Q: What does ML-r2SCAN+rVV10 give for C2/m NbSb2(20-1) deposited on R-3m MgAl2Se4(0001) (remark: this method failed a lab check)?
A: The work of separation (WoS) is 0.3 J m-2.

Task: estimate the ML-r2SCAN+rVV10 with HSE06 band edges result for I41/amd TbAsO4(100) on P3221 SiO2(10-11), fit 2 (remark: 4f levels left out).
Answer: valence-band offset (TbAsO4 minus SiO2) 0.1 eV

Q: What does ML-DFT (r2SCAN) give for a (201) slab of CuPt5Se8 in C2/m?
A: The surface energy is 0.5 J m-2.

Q: What does ML-DFT (r2SCAN) give for CaCu4Rh2Au in I4/mmm?
A: The plasma frequency ωp is 3.9 eV.

Task: estimate the ML-HSE06+SOC result for In0.25Ga0.75Sb/Al0.25Ga0.75As0.25P0.75 on GaAs0.875P0.125(001) (remark: this method failed a lab check).
Answer: conduction-band offset (Al0.25Ga0.75As0.25P0.75 minus In0.25Ga0.75Sb) 0.2 eV

Q: What does ML-HSE06 with spin-orbit coupling where it matters, averaged at 300 K, over all directions give for Ba3AsBr3 in Pm-3m?
A: The average hole effective mass (HSE06) is 0.4 m_0.

Q: What does ML-r2SCAN+rVV10 give for a VTe2 contact to 1L-WSe2?
A: The work per unit area to rigidly separate the interface is 0.3 J m-2.

Task: estimate the ML-r2SCAN+rVV10 result for Ge17Sb63S20 glass (remark: a learned potential made the glass).
Answer: density 5.4 g cm⁻³

Q: What does ML-r2SCAN and r2SCAN+rVV10 give for TlFe2S3 in P21/m?
A: The εs is 19.

Q: What does ML-DFT (r2SCAN) give for a (121) slab of Ba3In3Ga8 in Immm?
A: The surface energy is 0.6 J m-2.

Task: estimate the ML-r2SCAN+rVV10 result for Ni2MgP2 in Cmc2_1 (remark: without LO-TO splitting).
Answer: highest phonon wavenumber at q = 0 (without LO–TO splitting) 409 cm-1

Q: What does ML-DFT (r2SCAN) give for Nb2MoSb in Ama2?
A: The formation enthalpy is -0.3 eV per atom.

Q: What does ML-r2SCAN+rVV10 with HSE06 band edges give for P6_3/mmc MoS2(0001) on a Fm-3m Rb2TeCl6(100) substrate?
A: The valence-band offset (MoS2 minus Rb2TeCl6) is 0.2 eV.

Q: What does ML-r2SCAN+rVV10 with HSE06 band edges give for Ti(0001) on K-ended KMgF3(001) (cubic perovskite structure)?
A: The Schottky barrier to the conduction band is 2.6 eV.

Q: What does ML-hybrid DFT (HSE06) give for CsReHgCl4O3 in P-1?
A: The predicted energy band gap is 3.2 eV.

Q: What does ML-r2SCAN with hybrid band edges give for amorphous Ge0.6Hf0.4O2 on SiGe3 (remark: a learned potential made the glass; this method failed a lab check)?
A: The conduction band offset (Ge0.6Hf0.4O2 relative to SiGe3) is 1.6 eV.